Machine-learning estimates (not calculations):

crystal & functional & remark & W$_{sep}$ [J/m^2] \\
\hline
tetragonal ZrO$_{2}$ (001) on tetragonal PtS (101) & ML-r2SCAN+rVV10 & this method failed a lab check & 0.92 \\
cubic LuRh$_{2}$ (110) on β-Ag$_{2}$MoO$_{4}$ (111) & ML-r2SCAN+rVV10 & this method failed a lab check & 3.11 \\
bcc Na (110) on tetragonal MnIr (110) & ML-r2SCAN+rVV10 & this method failed a lab check & 1.62 \\
R-3m CuAlO2(01-12) on Fm-3m Cs2SnCl6(111) & ML-r2SCAN+rVV10 & this method failed a lab check & 0.34 \\
hexagonal MoN (10$\bar{1}$0) on pyrite-type PtAs$_{2}$ (100) & ML-r2SCAN+rVV10 & this method failed a lab check & 2.18 \\
hexagonal ZnO (11$\bar{2}$0) on rhombohedral AgInO$_{2}$ (01$\bar{1}$2) & ML-r2SCAN+rVV10 & this method failed a lab check & 1.27 \\
fcc Pt (110) on CoIn$_{2}$O$_{4}$ (110) (Fd$\bar{3}$m), fit 2 & ML-r2SCAN+rVV10 & this method failed a lab check & 1.94 \\
cubic HfN (100) on cubic NbRuSb (100) & ML-r2SCAN+rVV10 & this method failed a lab check & 2.48 \\
foordite SnNb$_{2}$O$_{6}$ (100) on monoclinic Cu$_{2}$GeSe$_{3}$ (010) & ML-r2SCAN+rVV10 & this method failed a lab check & 0.46 \\
rhombohedral Al$_{2}$O$_{3}$ (0001) on hexagonal BeO (0001)A & ML-r2SCAN+rVV10 & this method failed a lab check & 2.57 \\
cubic PbTiO$_{3}$ (110) on cubic SrO (100), fit 2 & ML-r2SCAN+rVV10 & this method failed a lab check & 0.82 \\
fcc Au (110) on chalcopyrite MgGeAs$_{2}$ (100), fit 3 & ML-r2SCAN+rVV10 & this method failed a lab check & 1.68 \\
bcc Nb (110) on hexagonal MoTe$_{2}$ (0001) & ML-r2SCAN+rVV10 & this method failed a lab check & 1.46 \\
R-3m GeSb2Te4(0001) on Pm-3m Ti3InN(100) & ML-r2SCAN+rVV10 & this method failed a lab check & 1.60 \\
Fm-3m Na2Te(110) on R-3c Al2O3(0001) & ML-r2SCAN+rVV10 & this method failed a lab check & 1.09 \\
C15 HfMo$_{2}$ (111) on hexagonal YCuO$_{2}$ (10$\bar{1}$0) & ML-r2SCAN+rVV10 & this method failed a lab check & 2.68 \\
rock-salt KI (100) on monoclinic Cu$_{2}$GeSe$_{3}$ (010) & ML-r2SCAN+rVV10 & this method failed a lab check & 0.22 \\
tetragonal Sn (110) on cubic CoSi$_{2}$ (110) & ML-r2SCAN+rVV10 & this method failed a lab check & 2.01 \\
tetragonal FePt (001) on orthorhombic TiSi (001) & ML-r2SCAN+rVV10 & this method failed a lab check & 3.99 \\
cubic BeSe (110) on cubic FeSi (110) & ML-r2SCAN+rVV10 & this method failed a lab check & 1.06 \\
Cmcm Pd3Te2(010) on Pm-3m Sr3SnO(100), fit 3 & ML-r2SCAN+rVV10 & this method failed a lab check & 1.90 \\
Fm-3m MgS(100) on P-3m1 TiS2(0001) & ML-r2SCAN+rVV10 & this method failed a lab check & 0.36 \\
hexagonal Nb$_{3}$Te$_{4}$ (11$\bar{2}$0) on orthorhombic ScAlN$_{2}$ (010) [wurtzite (10-10)] & ML-r2SCAN+rVV10 & this method failed a lab check & 1.14 \\
cubic Ir (111) on β-Mo$_{2}$N (001), fit 3 & ML-r2SCAN+rVV10 & this method failed a lab check & 4.43 \\
tetragonal Sn (110) on B2 ErMg (110) & ML-r2SCAN+rVV10 & this method failed a lab check & 2.23 \\
P63mc MgTe(10-10) on Pnma Bi2S3(100) & ML-r2SCAN+rVV10 & this method failed a lab check & 0.34 \\
I4/mmm Ba2PbO4(110) on F-43m AlSb(110) & ML-r2SCAN+rVV10 & this method failed a lab check & 1.96 \\
rhombohedral LaCuO$_{3}$ (01$\bar{1}$2) on fcc Rh (111) & ML-r2SCAN+rVV10 & this method failed a lab check & 3.50 \\
tetragonal TiSb$_{2}$ (101) on cubic Mo$_{3}$Si (111) & ML-r2SCAN+rVV10 & this method failed a lab check & 3.40 \\
cubic K$_{2}$O (111) on orthorhombic Ru$_{5}$Si$_{3}$ (110) & ML-r2SCAN+rVV10 & this method failed a lab check & 1.15 \\
Fm-3m Pt(111) on I-42m Cu2ZnGeS4(110), fit 2 & ML-r2SCAN+rVV10 & this method failed a lab check & 1.80 \\
Im-3m K(110) on P63/mmc Pt2B(0001) & ML-r2SCAN+rVV10 & this method failed a lab check & 1.54 \\